Approximate values: calculated results with some random noise added.

Going by approximate r2SCAN meta-GGA, the Eb(sol–vac) (attraction positive) for Cr migration by the vacancy mechanism in Ag (Fm-3m, fcc, on Ag's site, paired with a vacancy of Ag) should be 0.0 eV.
For Va_{Al}-mediated Au_{Al} diffusion in Al, we find the approximate r2SCAN meta-GGA Eb(sol–vac) (attraction positive) to be about 0.2 eV.
Estimated Eb(sol–vac) (attraction positive) for Va_{Ir}-mediated Ag_{Ir} diffusion in Ir (approximate r2SCAN meta-GGA): about 0.2 eV.
The approximate r2SCAN meta-GGA value of the Eb(sol–vac) (attraction positive) for Va_{Ag}-mediated In_{Ag} diffusion in Ag is 0.1 eV.
Using approximate r2SCAN meta-GGA, we find that the Eb(sol–vac) (attraction positive) for Va_{Nb}-mediated Co_{Nb} diffusion in Nb is about 0.4 eV.
Note that the approximate r2SCAN meta-GGA Eb(sol–vac) (attraction positive) for Va_{Al}-mediated Zn_{Al} diffusion in Al is about 0.02 eV.
Modelling Va_{Rh}-mediated Zr_{Rh} diffusion in Rh with approximate r2SCAN meta-GGA, one finds that the Eb(sol–vac) (attraction positive) is about 0.12 eV.
When Va_{Ni}-mediated W_{Ni} diffusion in Ni is treated with approximate r2SCAN meta-GGA, the Eb(sol–vac) (attraction positive) is about 0.02 eV.
Approximate r2SCAN meta-GGA | Co migration by the vacancy mechanism in Nb (Im-3m, bcc, on Nb's site, paired with a vacancy of Nb) | Eb(sol–vac) (attraction positive) | 0.38 eV
Evaluating the Eb(sol–vac) (attraction positive) for Va_{Ru}-mediated Pt_{Ru} diffusion in Ru with approximate r2SCAN meta-GGA gives 0.2 eV.
System: Va_{Ni}-mediated Co_{Ni} diffusion in Ni; functional: approximate r2SCAN meta-GGA; Eb(sol–vac) (attraction positive): about -0.05 eV.
Result for Co migration by the vacancy mechanism in Ni (Fm-3m, fcc, on Ni's site, paired with a vacancy of Ni), approximate r2SCAN meta-GGA level, Eb(sol–vac) (attraction positive): 0.0 eV.
We report the approximate r2SCAN meta-GGA Eb(sol–vac) (attraction positive) for Va_{Au}-mediated Ag_{Au} diffusion in Au as about -0.02 eV.
The short answer is that the approximate r2SCAN meta-GGA Eb(sol–vac) (attraction positive) for Ni migration by the vacancy mechanism in W (Im-3m, bcc, on W's site, paired with a vacancy of W) is about 0.3 eV.
For Va_{Ta}-mediated Mg_{Ta} diffusion in Ta (Im-3m, cubic, bcc), the approximate r2SCAN meta-GGA Eb(sol–vac) (attraction positive) is 0.24 eV.
For the Eb(sol–vac) (attraction positive) of Ag migration by the vacancy mechanism in W (Im-3m, bcc, on W's site, paired with a vacancy of W), approximate r2SCAN meta-GGA yields about 0.63 eV.
This section concerns Va_{Ta}-mediated Sn_{Ta} diffusion in Ta (Im-3m, cubic, bcc), whose Eb(sol–vac) (attraction positive) in approximate r2SCAN meta-GGA is about 0.3 eV.
As for Va_{Ti}-mediated Ga_{Ti} diffusion in Ti (P63/mmc, hexagonal, hcp), the Eb(sol–vac) (attraction positive) with approximate r2SCAN meta-GGA comes out at 0.09 eV.
